Estimated by a model fitted to DFT

Crystal; Method; Remark; Interfacial work of separation [J/m2]
R-3m KErTe2(0001) with a Fm-3m LaMg3(111) overlayer; ML-predicted r2SCAN+rVV10; this method failed a lab check: work of separation; 0.7
R-3m NiCl2(0001) with a Pm-3m TiIr3(111) overlayer; ML-predicted r2SCAN+rVV10; this method failed a lab check: work of separation; 0.4
I4/mcm Zr2Si(001) with a Pm-3m SmRh(100) overlayer; ML-predicted r2SCAN+rVV10; -; 4.9
R-3m LiPb(01-12) with a Pm-3m HfRu(110) overlayer; ML-predicted r2SCAN+rVV10; -; 2.1